A fitted model's guesses for possibly hypothetical materials.

Formula	Symmetry	Method	Predicted smallest direct gap including spin–orbit coupling (SOC) [eV]
Cs2K2ZnAs2	R-3m	ML-HSE06	1.41
monoclinic MgZn₁₅O₁₆	Cm, No. 8	ML-HSE06	2.63
trigonal CsTlCdBr₆	P312, No. 149	ML-HSE06	2.68
monoclinic LaNb₃O₉	P2₁/m, No. 11	ML-HSE06	4.10
trigonal bismuth trifluoride	-	ML-GW (G0W0@r2SCAN)	7.01
LiSbSe2	C2/c	ML-HSE06	0.62
rhombohedral Rb₃CeLa₃O₈	R3̄m, No. 166	ML-r²SCAN	2.59
orthorhombic K₂Mg₃Sn₂S₈	Aea2, No. 41	ML-HSE06	3.48
monoclinic AgPt₂O₄	P2/m, No. 10	ML-r²SCAN	0.78
orthorhombic BaMgZnSe₃	P2₁2₁2₁, No. 19	ML-GW (G0W0@r2SCAN)	3.61
monoclinic SrSnP₄O₁₂	C2/c, No. 15	ML-r²SCAN	4.60
monoclinic K₂Hg₂PdCl₈	C2/m, No. 12	ML-HSE06	3.34
monoclinic RbKSnS₃	C2/m, No. 12	ML-r2SCAN+rVV10	2.71
tetragonal BaSr₄Te₅	I4/mmm, No. 139	ML-HSE06	2.24
Cs3RbLi2La2I3Br9	Fm-3m	ML-r2SCAN+rVV10	3.61
orthorhombic CaAg₂SnS₄	I222, No. 23	ML-GW (G0W0@r2SCAN)	1.93